Estimated by a model fitted to DFT

RhF3(10-14)/cubic C(110) interface by estimated r²SCAN+rVV10 → interfacial work of separation 2.8 J/m^2